Approximate values from a learned model (not simulated directly)

ML-r2SCAN run on triclinic ZrAg₂Se₃ (P1, No. 1) finished: hydrostatic bulk modulus = 47 GPa
ML-r2SCAN run on Ge2MoGa (F-43m) finished: hydrostatic bulk modulus = 130 GPa
ML-r2SCAN run on orthorhombic Y₄N₂Te₃ (Pnnm, No. 58) finished: hydrostatic bulk modulus = 55 GPa
ML-r2SCAN run on rhombohedral Ga₂CoSb₂O₇ (R32, No. 155) finished: hydrostatic bulk modulus = 64 GPa
ML-r2SCAN run on monoclinic Hg₂GeSiP₄ (P2₁, No. 4) finished: hydrostatic bulk modulus = 77 GPa
ML-r2SCAN+rVV10 run on tetragonal CuInBe₃O₄ (I4̄2m, No. 121) finished: hydrostatic bulk modulus = 134 GPa
ML-r2SCAN run on monoclinic Sc₄Fe₈Si₃Pt₉ (Cm, No. 8) finished: hydrostatic bulk modulus = 169 GPa
ML-r2SCAN+rVV10 run on tetragonal Sn₂GaP (P4/mmm, No. 123) finished: hydrostatic bulk modulus = 64 GPa
ML-r2SCAN run on Ni5ScSe8 (F-43m) finished: hydrostatic bulk modulus = 82 GPa
ML-r2SCAN run on hexagonal Zr₂ScSi₆ (P6/mmm, No. 191) finished: hydrostatic bulk modulus = 119 GPa
ML-r2SCAN run on hexagonal Ga₆Zr₂Dy (P6/mmm, No. 191) finished: hydrostatic bulk modulus = 103 GPa
ML-r2SCAN+rVV10 run on Ag3TaSe2S2 (Cmm2) finished: hydrostatic bulk modulus = 22 GPa
ML-r2SCAN run on monoclinic AgBiSr₂O₆ (C2/m, No. 12) finished: hydrostatic bulk modulus = 81 GPa
ML-r2SCAN run on orthorhombic Ca₂PNi (Amm2, No. 38) finished: hydrostatic bulk modulus = 55 GPa
ML-r2SCAN+rVV10 run on monoclinic ZnBe₂S₃ (Cc, No. 9) finished: hydrostatic bulk modulus = 89 GPa
ML-r2SCAN+rVV10 run on rhombohedral Rh₇IrGa₈Sr₈Ba₈ (R3m, No. 160) finished: hydrostatic bulk modulus = 24 GPa
ML-r2SCAN run on hexagonal In₃Ta₃O₁₂B₂ (P6̄2m, No. 189) finished: hydrostatic bulk modulus = 155 GPa
ML-r2SCAN run on BaPt2Ga (Pmmn) finished: hydrostatic bulk modulus = 67 GPa
ML-r2SCAN run on hexagonal TiCuTb₃S₇ (P6₃, No. 173) finished: hydrostatic bulk modulus = 68 GPa
ML-r2SCAN run on tetragonal Ru₈Tl₈Se₂₁S₇ (P4/nmm, No. 129) finished: hydrostatic bulk modulus = 52 GPa
ML-r2SCAN run on orthorhombic ZnCuMg₄ (Cmmm, No. 65) finished: hydrostatic bulk modulus = 50 GPa
ML-r2SCAN run on BaSrMn2Co2AsP3 (Pmmn) finished: hydrostatic bulk modulus = 60 GPa
ML-r2SCAN run on Fe6B3Ru2Pt8Au (I4mm) finished: hydrostatic bulk modulus = 228 GPa
ML-r2SCAN run on tetragonal Ga₂HfLaSi₂ (I4₁md, No. 109) finished: hydrostatic bulk modulus = 93 GPa
ML-r2SCAN run on monoclinic ZrCrCuTe₄ (Pm, No. 6) finished: hydrostatic bulk modulus = 44 GPa
ML-r2SCAN run on Sc8AuSe4S3 (R-3m) finished: hydrostatic bulk modulus = 91 GPa
ML-r2SCAN run on tetragonal SnNi₂Zr₂ (P4/mbm, No. 127) finished: hydrostatic bulk modulus = 144 GPa
ML-r2SCAN run on MoRh4Pt3 (I4/mmm) finished: hydrostatic bulk modulus = 278 GPa
ML-r2SCAN run on monoclinic PdCdZn₂O₆ (Cm, No. 8) finished: hydrostatic bulk modulus = 138 GPa
ML-r2SCAN run on trigonal Zr₂HfC₃ (P3̄m1, No. 164) finished: hydrostatic bulk modulus = 237 GPa
ML-r2SCAN run on orthorhombic Ga₂Pt₅Sc (Pbam, No. 55) finished: hydrostatic bulk modulus = 203 GPa
ML-r2SCAN run on rhombohedral Sc₂Al₂Ga₆SbAu₂ (R3m, No. 160) finished: hydrostatic bulk modulus = 84 GPa